Estimates, from a fitted model

Columns: ML-estimated dielectric constant; ML-estimated energy gap [eV]; ML-estimated bulk modulus [GPa]
ZrCdO3 = 19.8 4.31 159
CaGeSnO<sub>5</sub> = 14.6 4.44 112
EuInO<sub>3</sub> = 17.2 3.16 167
Mn<sub>3</sub>CoBr<sub>8</sub> = 6.3 3.97 19.6
Cs2CaP2O7 = 7.8 7.13 45.2
IrPbGe<sub>2</sub>O<sub>8</sub> (I-4m2, No. 119) = 19.2 1.23 104
NbO(VO<sub>4</sub>) = 21.7 2.43 80
FeNaSSe = 11.2 0.99 30.3
Sr<sub>2</sub>CuGe<sub>2</sub>Br<sub>2</sub>O<sub>6</sub> = 7.8 2.75 57
CaZrNb<sub>2</sub>O<sub>8</sub> = 26.1 4.28 146
Ca2BaWO6 = 21.3 3.67 116
Sr<sub>3</sub>LaV<sub>3</sub>O<sub>12</sub> = 11.0 3.27 76
KLi<sub>3</sub>Al<sub>3</sub>H<sub>13</sub> = 7.1 5.12 17.2
Sr3MgO4 = 13.3 5.39 102
Sr3Pd2B6O16 = 8.0 2.13 85
EuZnPO = 16.5 1.20 75
NaNdNb<sub>2</sub>S<sub>7</sub> = 24.7 1.34 56
Sr<sub>3</sub>MgSiN<sub>4</sub> = 17.3 2.72 93
Ba<sub>2</sub>GdNb<sub>0.95</sub>Ta<sub>0.05</sub>Ce<sub>0.018</sub>O<sub>6.04</sub> = 44.0 4.03 141
FeSbS<sub>4</sub> = 23.7 1.08 41.0
Sr<sub>4</sub>TaGaO<sub>8</sub> = 17.9 4.44 125
Ca<sub>3</sub>NaNbO<sub>6</sub> (R-3c, No. 167) = 17.7 4.20 99
Gd6Fe4Sb2P2O15 = 19.7 1.53 118
Nd<sub>2</sub>CaO<sub>4</sub> = 23.4 4.98 113
CaLaInO<sub>4</sub> = 21.0 4.55 128
NdTiVO<sub>6</sub> = 22.2 2.84 118
Sr<sub>2</sub>PrAsO<sub>6</sub> = 16.6 4.30 132
P4/nbm CaLi2V4O12 = 8.8 2.84 50
RbNa<sub>0.08</sub>Li<sub>0.92</sub>H<sub>4</sub>W<sub>2</sub>N<sub>2</sub>O<sub>6</sub> = 6.0 4.12 25.2
Cd<sub>0.3</sub>Zn<sub>0.7</sub>O = 9.0 2.67 129
Mg<sub>0.6</sub>Zn<sub>0.4</sub>O (Fm-3m, No. 225) = 12.7 5.39 163
ZrHgN<sub>2</sub>O<sub>8</sub> = 10.0 3.75 44.1